Estimated by a model fitted to DFT

## NbAs2(20-1) [C2/m]/TbHg(100) [Pm-3m] interface
ML-r2SCAN+rVV10 results
work of interfacial separation: 2.94 J m-2

## PbS(100) [Fm-3m]/YPtSb(100) [F-43m] interface
ML-r2SCAN+rVV10 results
work of interfacial separation: 0.96 J m-2

## FePt(001) [P4/mmm]/VRh3(110) [Pm-3m] interface
ML-r2SCAN+rVV10 results
work of interfacial separation: 5.3 J m-2

## PdHg(101) [P4/mmm]/ScB2(10-11) [P6/mmm] interface
ML-r2SCAN+rVV10 results
work of interfacial separation: 2.35 J m-2

## AuSn(10-11) [P6_3/mmc]/Ag(100) [Fm-3m] interface
ML-r2SCAN+rVV10 results
work of interfacial separation: 1.71 J m-2

## Pd4Se(100) [P-42_1c]/YPt2(110) [Fd-3m] interface
ML-r2SCAN+rVV10 results
work of interfacial separation: 3.46 J m-2

## Fe2B(001) [I4/mcm]/Sc2O3(100) [Ia-3] interface
ML-r2SCAN+rVV10 results
remark: this method failed a lab check: work of separation
work of interfacial separation: 1.37 J m-2

## ThSe2(001) [Pnma]/Sm2O2S(0001) [P-3m1] interface
ML-r2SCAN+rVV10 results
work of interfacial separation: 0.98 J m-2